Approximate values from a learned model (not first-principles results).

Task: estimate the ML-r2SCAN meta-GGA result for monoclinic Sn2Zn5Zr5 in Cm.
Answer: compression modulus 113 GPa

Task: estimate the ML-r2SCAN+rVV10 result for R-3m NaErS2(0001) covered by P63/mmc Zr(0001) (remark: this method failed a lab check).
Answer: work of interfacial separation 0.46 J/m²

Q: What does ML-HSE06 hybrid DFT give for ZrSn2O6 in Pc?
A: The ε∞ is 4.10.

Q: What does ML-r2SCAN+U give for rhombohedral RhCo3Sr6O12 in R-3?
A: The elastic shear modulus is 59 GPa.

Task: estimate the ML-r2SCAN+U result for a neutral O vacancy in Ba2YFeO5 in Cmc21 (O-rich).
Answer: defect formation enthalpy ΔHf 4.65 eV

Q: What does ML-r2SCAN meta-GGA give for orthorhombic Ga8Ag3Ca3 in Immm?
A: The plasma frequency is 3.93 eV.

Task: estimate the ML-r2SCAN+rVV10 result for triclinic C7H5NdO7S in P-1.
Answer: formation energy -1.02 eV/atom

Q: What does an ML model of the study of a defect (r2SCAN+rVV10, against HSE06's band edges) give for an interstitial nitrogen atom (N_{i}) in tetragonal Ag3Li9As4 in I-42m (remark: further charges may be stable)?
A: The defect formation enthalpy at mid-gap EF under the growth conditions most favourable to the defect is 2.59 eV.

Q: What does ML-r2SCAN meta-GGA give for Ga and Cu on each other's sites in GaCuAl2O4 in P-6m2 (charge: 0)?
A: The formation energy of a pair of neighbouring anti-site defects is 2.77 eV.

Task: estimate the ML-HSE06 hybrid DFT result for the (110) face of orthorhombic PuCeLi2Ba2S6 in Cmcm (from the bulk band edges).
Answer: IP 4.07 eV

Task: estimate the ML-r2SCAN+rVV10 result for orthorhombic Al4BaTe7 in Pmn21.
Answer: CBM effective mass 0.51 mₑ

Task: estimate the ML-HSE06+D3 result for Cu2Ge2Se3S in C2.
Answer: predicted energy gap 1.03 eV

Q: What does ML-r2SCAN meta-GGA give for orthorhombic HfB2O5 in Pbcn?
A: The ε∞ is 3.06.

Task: estimate the ML-r2SCAN meta-GGA result for the (210) surface of BeCd3Si2S4Br8 in Pna21.
Answer: E_surf 0.14 J/m²

Task: estimate the ML-r2SCAN+U result for Rb5V3O10 in P41212 (at 300 K).
Answer: lattice thermal conductivity κ_pure of isotopically pure material 0.54 W/mK

Task: estimate the ML-DFT (PBEsol) result for trigonal Mg35Se in P3m1.
Answer: bulk resistivity at room temperature 15.4 μΩ·cm

Task: estimate the ML-r2SCAN+rVV10 result for triclinic KSbSeS in P-1.
Answer: valence-band hole effective mass 1.49 mₑ

Task: estimate the ML-r2SCAN meta-GGA result for rhombohedral potassium nitrate (KNO3) in R3m (300 K).
Answer: lattice thermal conductivity κ_pure of isotopically pure material 1.19 W/mK

Task: estimate the ML-HSE06 hybrid DFT result for tetragonal Ga10Sr3Sb3P9 in I-42d.
Answer: predicted energy gap 1.26 eV

Task: estimate the ML-r2SCAN with HSE06 band edges result for NbPt2 on diamond(001) (remark: this method failed a lab check).
Answer: φBn 4.23 eV

Q: What does ML-r2SCAN meta-GGA give for Cd3Pt on amorphous Al2O3 (remark: a learned potential made the glass; this method failed a lab check)?
A: The Φm,eff is 3.96 eV.

Q: What does an ML model of a dielectric-dependent hybrid+SOC give for LaScO3/BiAlO3 on SrTiO3(001) (remark: this method failed a lab check)?
A: The CBO (second layer − the first layer) is -2.80 eV.

Task: estimate the ML-r2SCAN meta-GGA result for La2PdZn4Si3 in P-4m2.
Answer: compression modulus 95 GPa

Q: What does ML-r2SCAN+rVV10 give for P42/mnm V8N(100) covered by I4/mcm Hf2Si(001) (remark: this method failed a lab check)?
A: The work of interfacial separation is 5.00 J/m².